## amorphous Si$_{0.37}$Se$_{0.36}$Bi$_{0.27}$
ML-r2SCAN+rVV10 results
remark: a learned potential made the glass
formation energy: -0.15 eV/atom

## amorphous Zr65Y23Nb12 oxide
ML-r2SCAN+rVV10 results
remark: a learned potential made the glass
formation energy: -3.62 eV/atom

## amorphous Te72Co12Si7B9
ML-r2SCAN results
remark: a learned potential made the glass
formation energy: -0.02 eV/atom

## amorphous Si$_{0.81}$Hf$_{0.13}$Al$_{0.06}$O$_{1.97}$
ML-r2SCAN+rVV10 results
remark: a learned potential made the glass
formation energy: -3.05 eV/atom